Surrogate-model predictions

HfSi (001)/tetragonal PbTiO3 (100) / ML-r2SCAN+rVV10 (remark: this method failed a lab check: work of separation) / W_sep: 1.69 J m-2